# Surrogate-model predictions for real and hypothetical materials (not first-principles results)

We ran ML-r2SCAN+rVV10 on C26H24N2O6 (P-1) and found that its hole mass is 8.8 m_e.

When LiSiAsTe (Pca21) is calculated with ML-DFT-r2SCAN, the hole mass is 0.62 m_e.

We ran ML-DFT-r2SCAN on CsSc2Zr2N5 (P1) and found that its hole mass is 1.31 m_e.

When Li2CoSi9H6N13 (Aem2) is calculated with ML-DFT-r2SCAN, the hole mass is 9.4 m_e.